crystal, symmetry, method, magnetization M [μB per atom]
Mg18Zn4Ru3Au2, "Fddd, orthorhombic", ML-r2SCAN, 0.00